Estimates, from a fitted model

# ML-estimated direct gap [electronvolts]; ML-estimated fundamental band gap [eV]
SrLiHfMgN3 | 2.84, 2.5
monoclinic Rh(GeP)3 (P2_1) | 1.44, 1.2
Rb3GdBr6 | 4.89, 4.7
Ni0.93Zn0.07O | 3.93, 3.9
SnGe6Sb10 | 0.49, 0.30
GaSiTe3 | 1.29, 1.0
NaDySnS4 | 2.88, 2.4
LaGdO3 | 5.85, 5.6
Cd0.4Zn0.6O | 2.45, 2.7
Al2ReCl2O8 | 3.83, 3.4
Si0.99Ga0.01 | 1.95, 1.2
Ge3As3Ir | 1.11, 0.8
Li1.602Ag0.178S | 3.98, 3.5
ErAgS2 | 3.15, 2.5
GeS0.8Se0.2 | 1.49, 1.5
Y2Se3 | 2.12, 2.2
Cs2AgBiI5.2Br0.8 | 2.03, 2.0
Ag2ZnSiSe4 | 2.31, 2.4
(SiH3NH3)3Bi2Br9 | 3.05, 2.3
Cs2AgBiBr4.2I1.8 | 2.40, 2.2
Ba0.55Sr0.45TiO3 | 3.72, 3.4
Ge0.93Sn0.07 | 0.61, 0.54
NaAs6O15 | 4.51, 4.2
Zn2Sb2Te5 | 0.76, 0.77
La3CuSiS7 (P63) | 2.75, 2.6
Sn0.89In0.11S | 1.30, 1.1
Cs2AgDyF3.83I2.17 | 4.44, 3.9
Sr0.92Ga0.08S | 4.03, 3.9
N11Si5Sr2Y3 | 4.12, 4.1
Si0.99Sn0.01 | 2.04, 1.1
Ge0.44Sn0.56S | 1.41, 1.3
KEuMgO3 | 2.69, 3.2